Machine-learning estimates, not calculations

α-quartz germania, S_O-Cu_i pair; ML-predicted HSE06 hybrid DFT (remark: shallow levels aren't counted); (+/−) level relative to the valence band maximum: 4.57 eV
ordered Hf0.5Zr0.5O2 (space group Pc), Li_Zr-C_i pair, ordered mixed crystal; surrogate HSE06 hybrid DFT; association energy (Li_Zr³⁻ + C_i²⁻ → (Li_Zr-C_i)⁵⁻, > 0 is attractive): -0.44 eV
wurtzite AlN (space group P63mc), C on Al's site next to Y on Al's site; surrogate HSE06 hybrid DFT; association energy (C_Al³⁻ + Y_Al⁰ + e⁻ → (C_Al-Y_Al)⁴⁻, > 0 is attractive): 1.09 eV
IGZO (space group P2/m), Ba_In-O_i pair, ordered mixed crystal; ML-estimated HSE06 hybrid DFT; association energy (Fermi energy at the conduction band edge, > 0 is attractive): -0.08 eV
silica (space group P3221), diffusion of interstitial Sb, α-quartz, +1 charge state; surrogate r2SCAN meta-GGA; migration barrier: 0.55 eV
o-hafnia (space group Pca21), W_Hf-H_i pair; estimated HSE06 hybrid DFT; association energy (W_Hf⁻ + H_i⁻ → (W_Hf-H_i)²⁻, > 0 is attractive): 0.25 eV
β-gallium(III) oxide, Ca_Ga-Mn_Ga pair; ML-predicted HSE06 hybrid DFT; association energy (Ca_Ga⁻ + Mn_Ga⁰ → (Ca_Ga-Mn_Ga)⁻, > 0 is attractive): 0.19 eV
wurtzite GaN (space group P63mc), C on N's site next to Ti on Ga's site; ML-estimated HSE06 hybrid DFT; association energy (neutral defects, > 0 is attractive): 2.82 eV
alpha-aluminum oxide (space group R-3c), Be_Al-Fe_Al pair; ML-predicted HSE06 hybrid DFT (remark: shallow levels aren't counted); (2−/3−) level relative to the valence band maximum: 7.97 eV
cubic BAs (space group F-43m), C on B's site next to Sc on B's site; ML-HSE06 hybrid DFT; association energy (C_B⁰ + Sc_B⁰ → (C_B-Sc_B)⁰, > 0 is attractive): 0.34 eV
diamond cubic Si (space group Fd-3m), Ag on Si's site next to interstitial Cl; ML-estimated HSE06 hybrid DFT; association energy (Ag_Si⁻ + Cl_i⁰ → (Ag_Si-Cl_i)⁻, > 0 is attractive): 1.45 eV
anatase titanium dioxide, C_Ti-Nb_Ti pair; surrogate HSE06 hybrid DFT (remark: shallow levels aren't counted); (2+/+) level relative to the valence band maximum: 0.66 eV